Formula  Space group  System  Method  Remark  Result
tetragonal Tl5Ni2Te  I4/mcm  -  ML-DFT-r2SCAN  -  formation energy from the elements -0.04 eV per atom
trigonal PbAl2Ti2O8  P-3  Ti and Pb on each other's sites, charge: 0  ML-DFT-r2SCAN  -  energy required to interchange two atoms on nearby lattice sites 3.97 eV
chalcopyrite zinc silicon nitride  -  temperature: 300  ML-r2SCAN+rVV10  -  isotopically pure average lattice thermal conductivity at 300 K (r2SCAN, BTE) 58 W/(m K)
triclinic Sr4TiN4  P-1  temperature: 300 K  ML-DFT-r2SCAN  -  kL (no isotope scattering) 2.47 W/(m K)
amorphous N72Zn15Si13 oxynitride with 19% N  -  -  ML-DFT-r2SCAN  a learned potential made the glass  ε(0) 7.09
Cu3Au (111)–1L-arsenene interface  -  -  ML-r2SCAN+rVV10  -  unrelaxed W_sep 1.07 J m⁻²
hexagonal Sc2NbN3  P6_3/mmc  -  ML-vdW-DF-cx  -  formation energy from the elements -1.94 eV per atom
Cr2Pd9Sb  P4/mmm  -  ML-DFT-r2SCAN  -  plasma energy ħω_p 2.84 eV
trigonal Si6H15ClN3NaO3  P31c  -  ML-r2SCAN+rVV10  without LO-TO splitting  highest phonon wavenumber at q = 0 (without LO–TO splitting) 3292 cm^-1
rhombohedral ordered Ba0.5Ca0.5F3  R-3  -  ML-DFT-r2SCAN  -  high-frequency dielectric constant ε∞ 2.77
amorphous Si54Al30Ru14La2 oxide  -  -  ML-r2SCAN+rVV10  a learned potential made the glass  mass per unit volume 2.93 g cm⁻³
trigonal Ti2ZrO6  P321  -  ML-TASK  -  predicted energy band gap 3.50 eV